Estimated by a model fitted to DFT

* YF3, Ga_i carrying total charge +3, orthorhombic: ML-predicted r2SCAN energy barrier for diffusion (excluding formation) 1.59 eV